Machine-learning estimates for known or invented materials (not first-principles results):

According to ML-r2SCAN+rVV10, P4/mmm TiAl(110) on Cmc21 Ag2GeS3(100) has a shortest distance across of 2.3 Å. According to ML-r2SCAN+rVV10 shifted to the HSE06 gap, francium europium chloride (Fr2EuCl4) (I4/mmm) has a refractive index at long wavelengths of 1.6.